Properties predicted by machine learning for real and hypothetical materials:

ML-r²SCAN with HSE06 band edges predicts that S(Hg) in ordered Hg₀.₂₅Zn₀.₇₅S in P-43m (at the chemical potential limit most favorable to the defect) (remark: further charges may be stable) has a formation energy (charge +2, Fermi level at VBM) of 1.32 eV.
ML-r²SCAN with HSE06 band edges gives N on O's site in Mg2P2O7 in C2/m (in the growth that favours it most) (remark: further charges may be stable) a formation energy (charge +2, Fermi level at VBM) of 0.95 eV.
ML-r²SCAN with HSE06 band edges gives C(Si) in SiO₂ in Pbca (at the chemical potential limit most favorable to the defect) (remark: further charges may be stable) a formation energy (charge +2, Fermi level at VBM) of 1.50 eV.
ML-r²SCAN with HSE06 band edges predicts that C(N) in GaSr₂GeN in P2₁/m (at the chemical potential limit most favorable to the defect) (remark: further charges may be stable) has a formation energy (charge +2, Fermi level at VBM) of 3.00 eV.
ML-r²SCAN with HSE06 band edges gives Dy(Cs) in Ga₂Cd₃Ra₃Cs₂S₁₀ in P2 (at the chemical potential limit most favorable to the defect) (remark: further charges may be stable) a formation energy (charge +2, Fermi level at VBM) of -1.48 eV.
ML-r²SCAN with HSE06 band edges gives Oᵢ in Zn₃Be₇Hf₂O₁₄ in P4₂/mcm (at the chemical potential limit most favorable to the defect) (remark: further charges may be stable) a formation energy (charge +2, Fermi level at VBM) of 2.22 eV.
ML-r²SCAN with HSE06 band edges gives Oᵢ in Al₂BaTeO₆ in Pc (at the chemical potential limit most favorable to the defect) (remark: further charges may be stable) a formation energy (charge +2, Fermi level at VBM) of 1.12 eV.
ML-r²SCAN+rVV10 with HSE06 band edges predicts that Pu(Hf) in PuHf₃S₈ in R-3m (at the chemical potential limit most favorable to the defect) (remark: further charges may be stable) has a formation energy (charge +2, Fermi level at VBM) of 1.00 eV.
ML-r²SCAN with HSE06 band edges predicts that v(Ge) in Mg₃SrGeN₄ in I4₁/a (at the chemical potential limit most favorable to the defect) (remark: further charges may be stable) has a formation energy (charge +2, Fermi level at VBM) of 2.49 eV.
ML-r²SCAN+rVV10 with HSE06 band edges gives v(Se) in Zn₄BeTe₄Se in Imm2 (at the chemical potential limit most favorable to the defect) (remark: further charges may be stable) a formation energy (charge +2, Fermi level at VBM) of 0.84 eV.
ML-r²SCAN with HSE06 band edges gives S(F) in PdZnF₆ in R-3 (at the chemical potential limit most favorable to the defect) (remark: further charges may be stable) a formation energy (charge +2, Fermi level at VBM) of 3.72 eV.
ML-r²SCAN with HSE06 band edges predicts that Oᵢ in CaSiO₃ in Cmcm (at the chemical potential limit most favorable to the defect) (remark: further charges may be stable) has a formation energy (charge +2, Fermi level at VBM) of 1.85 eV.
ML-r²SCAN with HSE06 band edges gives In(Ag) in InAgTe₂ in Pna2₁ (at the chemical potential limit most favorable to the defect) (remark: further charges may be stable) a formation energy (charge +2, Fermi level at VBM) of -0.41 eV.
ML-r²SCAN with HSE06 band edges gives S(Si) in Mg₂SiS₄ in Pnma (at the chemical potential limit most favorable to the defect) (remark: further charges may be stable) a formation energy (charge +2, Fermi level at VBM) of 0.19 eV.
ML-r²SCAN with HSE06 band edges predicts that Er on K's site in K2HoErO4 in C2/c (in the growth that favours it most) (remark: further charges may be stable) has a formation energy (charge +2, Fermi level at VBM) of -5.73 eV.
ML-r²SCAN+rVV10 with HSE06 band edges predicts that v(S) in MgLi₂SiS₄ in Pmn2₁ (at the chemical potential limit most favorable to the defect) (remark: further charges may be stable) has a formation energy (charge +2, Fermi level at VBM) of -1.26 eV.
ML-r²SCAN with HSE06 band edges predicts that Ga(Si) in BaSi₂ in Pnma (at the chemical potential limit most favorable to the defect) (remark: further charges may be stable) has a formation energy (charge +2, Fermi level at VBM) of 0.82 eV.
ML-r²SCAN with HSE06 band edges gives v(Ge) in Ga₂ZnGeAs₄ in I-42m (at the chemical potential limit most favorable to the defect) (remark: further charges may be stable) a formation energy (charge +2, Fermi level at VBM) of 1.91 eV.
ML-r²SCAN+rVV10 with HSE06 band edges gives Te(Hg) in zinc-blende HgTe (at the chemical potential limit most favorable to the defect) (remark: further charges may be stable) a formation energy (charge +2, Fermi level at VBM) of 1.07 eV.
ML-r²SCAN with HSE06 band edges predicts that N(O) in Pd₃GeO₈ in C222 (at the chemical potential limit most favorable to the defect) (remark: further charges may be stable) has a formation energy (charge +2, Fermi level at VBM) of 3.13 eV.
ML-r²SCAN with HSE06 band edges predicts that N on O's site in CdSb2O6 in P42/mnm (in the growth that favours it most) (remark: further charges may be stable) has a formation energy (charge +2, Fermi level at VBM) of 2.21 eV.
ML-r²SCAN with HSE06 band edges gives Al on Ti's site in NaPaTiO5 in C2/c (in the growth that favours it most) (remark: further charges may be stable) a formation energy (charge +2, Fermi level at VBM) of 0.16 eV.
ML-r²SCAN with HSE06 band edges predicts that interstitial Sr in SrSnO3 in R-3 (in the growth that favours it most) (remark: further charges may be stable) has a formation energy (charge +2, Fermi level at VBM) of -3.06 eV.
ML-r²SCAN with HSE06 band edges predicts that Sr vacancy in SrSiO3 in Pm-3m (in the growth that favours it most) (remark: further charges may be stable) has a formation energy (charge +2, Fermi level at VBM) of 4.00 eV.
ML-r²SCAN+rVV10 with HSE06 band edges gives Teᵢ in ordered Cd₀.₇₅Zn₀.₂₅Te in I-42m (at the chemical potential limit most favorable to the defect) (remark: further charges may be stable) a formation energy (charge +2, Fermi level at VBM) of 1.40 eV.
ML-r²SCAN with HSE06 band edges gives Sm on Sb's site in BaSb2B2O7 in R32 (in the growth that favours it most) (remark: further charges may be stable) a formation energy (charge +2, Fermi level at VBM) of 2.14 eV.
ML-r²SCAN+rVV10 with HSE06 band edges gives Se(Ge) in GeSe₂ in P4₂/nmc (at the chemical potential limit most favorable to the defect) (remark: further charges may be stable) a formation energy (charge +2, Fermi level at VBM) of 1.42 eV.
ML-r²SCAN with HSE06 band edges predicts that Sᵢ in ordered CdSe₀.₂₅S₀.₇₅ in Pmn2₁ (at the chemical potential limit most favorable to the defect) (remark: further charges may be stable) has a formation energy (charge +2, Fermi level at VBM) of 0.89 eV.
ML-r²SCAN+rVV10 with HSE06 band edges gives v(Se) in BeZn₃Se₄ in Immm (at the chemical potential limit most favorable to the defect) (remark: further charges may be stable) a formation energy (charge +2, Fermi level at VBM) of -0.32 eV.
ML-r²SCAN with HSE06 band edges gives N(S) in Zn₂MgS₃ in Imm2 (at the chemical potential limit most favorable to the defect) (remark: further charges may be stable) a formation energy (charge +2, Fermi level at VBM) of 2.32 eV.
ML-r²SCAN with HSE06 band edges gives N(O) in BaGe₂O₅ in Cmce (at the chemical potential limit most favorable to the defect) (remark: further charges may be stable) a formation energy (charge +2, Fermi level at VBM) of 1.03 eV.
ML-r²SCAN with HSE06 band edges gives Ga(Ti) in Ti₃SiO₈ in C222 (at the chemical potential limit most favorable to the defect) (remark: further charges may be stable) a formation energy (charge +2, Fermi level at VBM) of 0.65 eV.